Machine-learning estimates, not calculations

| Crystal | Functional | Remark | W_sep [J/m^2] |
|---|---|---|---|
| Sr2SnS4(100) covered by InP(110) | surrogate r2SCAN+rVV10 | - | 0.56 |
| I4/mmm WSi2(001) on Cmc21 WP2(021) | surrogate r2SCAN+rVV10 | - | 2.24 |
| V5Si3(101) covered by PtSn2(111) | surrogate r2SCAN+rVV10 | - | 2.36 |
| Na2PtO2(010) covered by Cu2GeS3(010) | surrogate r2SCAN+rVV10 | - | 0.78 |
| Al3Sc(111) on NbN(110) (rock salt structure) | surrogate r2SCAN+rVV10 | this method has passed no lab check, and failed one on pairs that react | 3.09 |
| In(101) covered by Nb5N6(0001) | surrogate r2SCAN+rVV10 | - | 1.84 |
| interface between La(001) and RuSi(110) (caesium chloride type) | surrogate r2SCAN+rVV10 | this method has passed no lab check, and failed one on pairs that react | 2.54 |
| Pm-3m ScAl3(110) on Fd-3m ZnGa2O4(110) | surrogate r2SCAN+rVV10 | this method failed a lab check: work of separation | 2.6 |
| body-centered cubic W(100) covered by TaTe2(20-1) | surrogate r2SCAN+rVV10 | - | 2.16 |
| Mo3Ga(100) covered by Al(111) | surrogate r2SCAN+rVV10 | - | 4.11 |
| P63/mmc AuSn(10-10) on Fm-3m Rb2TeCl6(110) | surrogate r2SCAN+rVV10 | this method failed a lab check: work of separation | 0.29 |
| Pm-3m HoRh(100) on I-42d MgGeP2(110) | surrogate r2SCAN+rVV10 | this method failed a lab check: work of separation | 3.23 |